ML-DFT-HSE06 gives Zr$_{22}$Co$_2$Ni$_2$O$_{49}$ (space group P-1) an electronic zero-frequency reflectivity R(0) of 0.14.